# Estimates from a network trained on simulations (not first-principles results)

According to ML-r2SCAN, ordered Mg<sub>0.8</sub>Zn<sub>0.2</sub>Ag in C222<sub>1</sub>, #20 has a lowest bare plasma energy over all polarisations of 7.44 eV. According to ML-r2SCAN, BaSi<sub>5</sub>Ni<sub>4</sub>Pt<sub>3</sub> in P-1, #2 has a lowest bare plasma energy over all polarisations of 2.44 eV.